{"formula": "a-La₂O₃–HfO₂–Al₂O₃–Nb₂O₅ (25.8 mol% La₂O₃, 43.8 mol% HfO₂, 18.8 mol% Al₂O₃, 11.7 mol% Nb₂O₅)", "xc": "ML-r2SCAN+rVV10", "remark": "a learned potential made the glass", "density ρ [g/cm3]": 6.32}